Values estimated by a neural network for materials that may not exist (not simulated directly)

crystal & space group & case & theory & percent of heat-carrying phonon scattering due to four-phonon processes \\
\hline
palladium tetrafluoride (PdF4) & P2_1/c & at 300 K & ML-r2SCAN+U+rVV10 & 15.3 \\
BeRbP & Pnma & at 300 K & ML-r2SCAN+rVV10 & 16.0 \\
Sr3O2S & P-3m1 & at 300 K & ML-r2SCAN+rVV10 & 7.9 \\
GaIrSe3 & Pnma & at 300 K & ML-r2SCAN meta-GGA & 5.01 \\
LiGeBO4 & I-4 & at 300 K & ML-r2SCAN meta-GGA & 4.47 \\
MgLiLaS3 & P2_1/m & at 300 K & ML-r2SCAN meta-GGA & 6.6 \\
CdDyCsO3 & Cmcm & at 300 K & ML-r2SCAN+rVV10 & 12.3 \\
Fe2MnTh6Te15 & C2/c & at 300 K & ML-r2SCAN meta-GGA & 7.6 \\
SrBr3 & Pbam & at 300 K & ML-r2SCAN+U+rVV10 & 12.4 \\
ZnAg2GeSe4 & I-4 & at 300 K & ML-r2SCAN meta-GGA & 33.0 \\
FeLiBO3 & P1 & at 300 K & ML-r2SCAN+U & 8.8 \\
K6CaI8 & Fm-3m & at 300 K & ML-r2SCAN+rVV10 & 16.9 \\